Approximate values from a learned model for materials that may not exist:

Fe2O(VO3)4 [C2], (20-1) surface / ML-r2SCAN+U+rVV10 / E_vac − E_VBM: 8.22 eV